A fitted model's guesses for materials that may not exist (not calculations).

amorphous Si97Mg3 oxynitride with 15% N | ML-r2SCAN (remark: a learned potential made the glass) | estimated energy gap including band tails 4.06 eV
a-Si-Al-Y-O-N (cation ratio Si:Al:Y = 76:16:8, N/(N+O) = 0.27) | ML-HSE06 (remark: a learned potential made the glass) | estimated energy gap including band tails 4.71 eV
amorphous Si44La36Ta20 oxide | ML-HSE06 (remark: a learned potential made the glass) | estimated energy gap including band tails 5.42 eV
a-Si-Ta-Al-O-N (cation ratio Si:Ta:Al = 68:20:12, N/(N+O) = 0.24) | ML-r2SCAN (remark: a learned potential made the glass) | estimated energy gap including band tails 2.65 eV
a-Si-La-O-N (cation ratio Si:La = 87:13, N/(N+O) = 0.15) | ML-HSE06 (remark: a learned potential made the glass) | estimated energy gap including band tails 4.81 eV
a-Ge–Te–Se (30 at.% Ge, 58 at.% Te and 12 at.% Se) | ML-HSE06 (remark: a learned potential made the glass) | estimated E_g excluding tail states 1.34 eV
a-Si–As–Te–S (5 at.% Si, 42 at.% As, 8 at.% Te and 45 at.% S) | ML-r²SCAN+D3 (remark: a learned potential made the glass) | estimated E_g excluding tail states 1.79 eV
a-Ta0.47La0.28Al0.25Ox | ML-r2SCAN (remark: a learned potential made the glass) | estimated energy gap including band tails 4.00 eV